# Approximate values from a learned model for materials that may not exist (not first-principles results)

According to ML-r2SCAN on a learned potential's paths, In diffusing interstitially in In7Ga7Te3As16 (No. 115) (ion charge: 3, path: the easiest) has a migration barrier of 0.65 eV.

According to ML-r2SCAN on a learned potential's paths, Fe vacancy (v_Fe) diffusion in Zr6Fe3Pb3N4O15 (No. 4) (ion charge: 2, path: the easiest) has a migration barrier of 1.69 eV.

According to ML-r2SCAN on a learned potential's paths, Ba vacancy (v_Ba) diffusion in Ba4MnO6 (No. 167) (ion charge: 2, path: the easiest) has a migration barrier of 1.43 eV.

At the ML-HSE06 on a learned potential's paths level, Sr vacancy (v_Sr) diffusion in Sr2ZnS3 (No. 43) (ion charge: 2, path: the easiest) shows a migration barrier of 0.92 eV.